Approximate values: calculated results with some random noise added.

Entry for F in Ru at 650 K: approximate DFT (r2SCAN) free energy of grain boundary segregation = -1.8 eV.
At the approximate DFT (r2SCAN) level, the free energy of grain boundary segregation for Te in hcp Co at 550 K is -0.3 eV.
As for Mn in Pt at 700 K, the free energy of grain boundary segregation with approximate DFT (r2SCAN) comes out at 0.09 eV.
[approximate DFT (r2SCAN)] The free energy of grain boundary segregation for platinum containing dissolved potassium at 800 kelvin is about -1.29 eV.
